Estimated by a model fitted to DFT

{"formula": "WSe2(0001) with a NbC(100) overlayer", "xc": "ML-predicted r2SCAN+rVV10", "remark": "this method failed a lab check: work of separation", "work of separation W_sep [J m-2]": 0.6}